Properties predicted by machine learning:

## Pm-3m NiAl(110) on P42/mnm MgSb2O6(100)
ML-r2SCAN+rVV10 with HSE06 band edges results
remark: this method failed a lab check
Schottky barrier to the conduction band: -0.21 eV

## Pm-3m LaPb3(100) on R-3m RbSmSe2(0001)
ML-r2SCAN+rVV10 with HSE06 band edges results
remark: this method failed a lab check; 4f levels left out
Schottky barrier to the conduction band: 2.42 eV